Compound & Method & Remark & Ec − EF at the interface [eV] \\
\hline
Ta6S(10-1) [C2/c] contact to TiCoSb(110) [F-43m] & ML-r²SCAN+rVV10 with HSE06 band edges & this method failed a lab check & 0.56 \\
ThIr5(10-10) [P6/mmm] contact to CaMg2As2(0001) [P-3m1] & ML-r²SCAN+rVV10 with HSE06 band edges & this method failed a lab check & 0.98 \\